Surrogate-model predictions

1. orthorhombic HfO2 (hafnium oxide) (space group Pca21, no. 29), W_Hf–Y_Hf: estimated DFT-HSE06 binding energy for W_Hf•• + Y_Hf′ → (W_Hf–Y_Hf)• (> 0 is attractive) 0.48 eV
2. 2H-AlN, Ca_Al–I_N: ML-predicted DFT-HSE06 binding energy for Ca_Al• + I_N•• → (Ca_Al–I_N)••• (> 0 is attractive) 0.38 eV